All values below are estimates from a machine-learned model of what the named method would give, not calculations or measurements. Some random noise has been added.

For the work of adhesion (energy per area to part the interface into relaxed surfaces, leaving the impurity where the energy is lower) for the interface between Cu(111) and Zr-ended ZrB2(0001) (aluminium diboride structure) containing 0.58 ML of F (remark: this method has passed no lab check, and failed one on pairs that react), the estimated r2SCAN+rVV10 value is 0.46 J/m².
Estimated r2SCAN segregation energy (minimum dopant energy over interface sites minus its energy within the semiconductor) for an interstitial Zr atom at the interface between YPt3 and Ge(001) (remark: an idealized interface): -1.8 eV.
The estimated r2SCAN prediction for the bulk-to-interface transfer energy (dopant energy at the best interface site minus that in the semiconductor) of the Cl interstitial at the boundary between Si(001) and a film of ScGe (remark: an idealized interface) is -4.2 eV.
For a system consisting of one As atom in place of a host Ge atom adjacent to Sn at a site normally held by Ge in Ge, the estimated HSE06 neutral-pair binding energy is 0.9 eV.
Our estimated HSE06 estimate of the pair binding strength (energy by which the neutral pair lies below its separate neutral constituents) for a defect pair in HfSiO4 with an interstitial N atom next to a single H atom replacing O is about 5.2 eV.
